Machine-learning estimates (not simulated directly)

With ML-DFT-r2SCAN, we obtain for Cr and Cu on each other's sites in CuCr2Se4 (Fd-3m) (charge: 0) an energy required to interchange two atoms on nearby lattice sites of 1.70 eV.
Calculations on the V–Sr exchange defect in O₇Sr₂V₂ (R3m, rhombohedral) (charge: 0) with ML-DFT-r2SCAN yield an energy required to interchange two atoms on nearby lattice sites of 4.73 eV.
With ML-DFT-r2SCAN, we obtain for a pair of Ni_Mn and Mn_Ni antisite defects in Al₃Mn₂Ni (P4/mmm, tetragonal) (charge: 0) an energy required to interchange two atoms on nearby lattice sites of 0.44 eV.
With ML-DFT-r2SCAN, we obtain for Ir and Se on each other's sites in Ir2Se3 (Pbcn) (charge: 0) an energy required to interchange two atoms on nearby lattice sites of 4.44 eV.
With ML-DFT-r2SCAN, we obtain for a pair of Au_Ag and Ag_Au antisite defects in AgAu₃ (Pm-3m, cubic) (charge: 0) an energy required to interchange two atoms on nearby lattice sites of 0.21 eV.
With ML-DFT-r2SCAN, we obtain for Si and Ir on each other's sites in HfIrSiTe6 (P2/m) (charge: 0) an energy required to interchange two atoms on nearby lattice sites of 1.52 eV.
Calculations on a pair of In_Mg and Mg_In antisite defects in InMgZn₂ (Fm-3m, cubic) (charge: 0) with ML-DFT-r2SCAN yield an energy required to interchange two atoms on nearby lattice sites of 0.26 eV.
Calculations on a pair of Ag_Pd and Pd_Ag antisite defects in Ag₆Pd (R-3m, rhombohedral) (charge: 0) with ML-DFT-r2SCAN yield an energy required to interchange two atoms on nearby lattice sites of -0.01 eV.
With ML-DFT-r2SCAN, we obtain for a pair of La_Au and Au_La antisite defects in Au₃LaO₆ (C2, monoclinic) (charge: 0) an energy required to interchange two atoms on nearby lattice sites of 2.80 eV.
Calculations on Zn and Tm on each other's sites in Tm4Zn3NiPd4 (Pnma) (charge: 0) with ML-DFT-r2SCAN yield an energy required to interchange two atoms on nearby lattice sites of 1.33 eV.
With ML-DFT-r2SCAN, we obtain for a pair of Al_Zn and Zn_Al antisite defects in Al₄Se₇Zn (C2/c, monoclinic) (charge: 0) an energy required to interchange two atoms on nearby lattice sites of 0.54 eV.
Calculations on Ge and Sn on each other's sites in SnGeSe2 (Pm) (charge: 0) with ML-r2SCAN+rVV10 yield an energy required to interchange two atoms on nearby lattice sites of -0.03 eV.
With ML-r2SCAN+rVV10, we obtain for a pair of Se_S and S_Se antisite defects in Nb₂S₁₀Se (P2₁2₁2, orthorhombic) (charge: 0) an energy required to interchange two atoms on nearby lattice sites of 0.33 eV.
Calculations on a pair of Cu_Pb and Pb_Cu antisite defects in Co₅CuPb₃ (P6₃/mcm, hexagonal) (charge: 0) with ML-DFT-r2SCAN yield an energy required to interchange two atoms on nearby lattice sites of 0.66 eV.
Calculations on a pair of Sn_O and O_Sn antisite defects in Ca₂O₄Sn (Pbam, orthorhombic) (charge: 0) with ML-r2SCAN+U yield an energy required to interchange two atoms on nearby lattice sites of 9.71 eV.
Calculations on a pair of Sb_Sc and Sc_Sb antisite defects in SbScTe₃ (R3m, rhombohedral) (charge: 0) with ML-r2SCAN+rVV10 yield an energy required to interchange two atoms on nearby lattice sites of -0.09 eV.
Calculations on a pair of Mg_K and K_Mg antisite defects in K₂MgPuSe₄ (P2/m, monoclinic) (charge: 0) with ML-r2SCAN+rVV10 yield an energy required to interchange two atoms on nearby lattice sites of 1.03 eV.
Calculations on Ir and Ni on each other's sites in NiIr5Ga6 (P2/m) (charge: 0) with ML-DFT-r2SCAN yield an energy required to interchange two atoms on nearby lattice sites of -0.02 eV.
With ML-DFT-r2SCAN, we obtain for a pair of Zr_Te and Te_Zr antisite defects in O₁₈SeTe₂Zr₆ (P2₁/c, monoclinic) (charge: 0) an energy required to interchange two atoms on nearby lattice sites of 0.75 eV.
Calculations on a pair of Al_Pt and Pt_Al antisite defects in Al₃O₁₄Pt₂Sr₃Ta (P321, trigonal) (charge: 0) with ML-DFT-r2SCAN yield an energy required to interchange two atoms on nearby lattice sites of 0.95 eV.
With ML-DFT-r2SCAN, we obtain for a pair of Si_Y and Y_Si antisite defects in O₃PoS₆Sc₄Si₂Y₈ (I4/mmm, tetragonal) (charge: 0) an energy required to interchange two atoms on nearby lattice sites of 5.38 eV.
With ML-r2SCAN+rVV10, we obtain for a pair of Sb_S and S_Sb antisite defects in SSb₂ (P31m, trigonal) (charge: 0) an energy required to interchange two atoms on nearby lattice sites of 0.29 eV.
With ML-DFT-r2SCAN, we obtain for K and H on each other's sites in K8Mg7H18F12 (P4/mmm) (charge: 0) an energy required to interchange two atoms on nearby lattice sites of 2.56 eV.
Calculations on a pair of Au_Ag and Ag_Au antisite defects in Ag₂Au₆Pd₄Sr (R3, rhombohedral) (charge: 0) with ML-DFT-r2SCAN yield an energy required to interchange two atoms on nearby lattice sites of 0.01 eV.